Machine-learning estimates, not calculations

TiRu(110) covered by ThGe(100) | estimated r²SCAN+rVV10 | work of separation 3.15 J m-2
Pmmn TaNi3(001) on P-3m1 Er2O2Se(0001) | estimated r²SCAN+rVV10 (remark: this method failed a lab check: work of separation) | work of separation 1.83 J m-2
ZnAl₂O₄(110) covered by CaZrO₃(100) | estimated r²SCAN+rVV10 | work of separation 2.94 J m-2
ZrTe(10-11) covered by SrMg(110) | estimated r²SCAN+rVV10 | work of separation 1.46 J m-2
Fm-3m Pt(100) on P4/mbm YB4(001) | estimated r²SCAN+rVV10 | work of separation 4.73 J m-2
InAs(110) covered by Nb₃Te₄(10-10) | estimated r²SCAN+rVV10 (remark: this method failed a lab check: work of separation) | work of separation 0.88 J m-2
RbLuS₂(10-14) covered by YZn(100) | estimated r²SCAN+rVV10 (remark: this method failed a lab check: work of separation) | work of separation 0.9 J m-2
P63/mmc Cd(0001) on Pnma PbCl2(001) | estimated r²SCAN+rVV10 (remark: this method failed a lab check: work of separation) | work of separation 0.35 J m-2
Sr₄As₂O(101) covered by CuAl₂(110) | estimated r²SCAN+rVV10 (remark: this method failed a lab check: work of separation) | work of separation 1.25 J m-2
VB(010) covered by ScB₁₂(110) | estimated r²SCAN+rVV10 | work of separation 5.78 J m-2
Cmcm Zr3AlN(001) on Pm-3m ScPd3(111) | estimated r²SCAN+rVV10 | work of separation 3.36 J m-2
Cu₂CdSiTe₄(110) covered by Co₂Si(100) | estimated r²SCAN+rVV10 (remark: this method failed a lab check: work of separation) | work of separation 1.97 J m-2
YF₃(101) covered by LiPb(10-11) | estimated r²SCAN+rVV10 (remark: this method failed a lab check: work of separation) | work of separation 0.8 J m-2
CsPbF₃(100) covered by AuSn₄(001) | estimated r²SCAN+rVV10 (remark: this method failed a lab check: work of separation) | work of separation 0.39 J m-2
CaHBr(001) covered by HfGe₂(010) | estimated r²SCAN+rVV10 (remark: this method failed a lab check: work of separation) | work of separation 0.55 J m-2
Pm-3m SrMg(100) on P42/mnm MgTa2O6(100) | estimated r²SCAN+rVV10 (remark: this method failed a lab check: work of separation) | work of separation 1.33 J m-2
Ti₅Te₄(110) covered by K(100) | estimated r²SCAN+rVV10 | work of separation 0.48 J m-2
Pd(111)/YAlO₃(100) (orthorhombic perovskite type) | estimated r²SCAN+rVV10 (remark: this method failed a lab check: a work of adhesion's change between two substrates) | work of separation 1.42 J m-2
Rb₃AuO(100) covered by CrB₄(101) | estimated r²SCAN+rVV10 (remark: this method failed a lab check: work of separation) | work of separation 1.08 J m-2
Sr₂SnS₄(010) covered by SrMg(110) | estimated r²SCAN+rVV10 (remark: this method failed a lab check: work of separation) | work of separation 1.7 J m-2
LaP(100) covered by CaS(100) | estimated r²SCAN+rVV10 | work of separation 0.47 J m-2
LaH₂(111) covered by Sn(101) | estimated r²SCAN+rVV10 | work of separation 1.45 J m-2
NdTe(100) covered by ZrS(001) | estimated r²SCAN+rVV10 | work of separation 0.74 J m-2
CuGaO₂(01-12) covered by AlN(10-10) | estimated r²SCAN+rVV10 | work of separation 1.49 J m-2